Surrogate-model predictions

With ML-r2SCAN+rVV10, we obtain for cubic TbHg(110) with a tetragonal tetrapalladium sulfide (100) overlayer a work of separation per unit area of 3.5 J m⁻².